Q: What does ML-HSE06 give for YFeAs₃PRh (space group Pm)?
A: The predicted band gap is 0.00 eV.

Task: estimate the ML-r2SCAN result for AlTa(P₂O₇)₂ (space group Pna2₁).
Answer: average LTC at 300 K excluding isotope scattering, from r2SCAN Boltzmann transport calculations 1.28 W m⁻¹ K⁻¹

Q: What does ML-r²SCAN+rVV10 give for LiCeAgS₃ (space group Cmcm)?
A: The hole effective mass is 1.74 mₑ.

Q: What does ML-r2SCAN give for BiZrF₇ (space group P2₁) (remark: without LO-TO splitting)?
A: The highest Γ-point phonon frequency is 621 1/cm.